Neural-network predictions:

With ML-DFT-r2SCAN, we obtain for orthorhombic Al12Zn4Ni5Ir4Pt15 (Pmmm, no. 47) a visible transmittance T_vis at a film thickness of 10 nm of 23.5 %.

Calculations on orthorhombic Cr3Rh (Pbam, no. 55) with ML-DFT-r2SCAN yield an energy gain of the FM state over the most stable alternative spin configuration of -288 meV per magnetic atom.

With ML-DFT-r2SCAN, we obtain for NiRhPtZn (I-4m2) a net magnetization of 0.383 T.

Calculations on AuPd5P (P4/mmm) with ML-DFT-r2SCAN yield a ρλ of 13.4 ×10⁻¹⁶ Ω m².